Estimates, from a fitted model

Room-temperature ML-estimated enthalpy of formation of Th2P3: -1.50 eV/atom
The ML-estimated volume per atom of VCuNpO is roughly 13.39 Å³.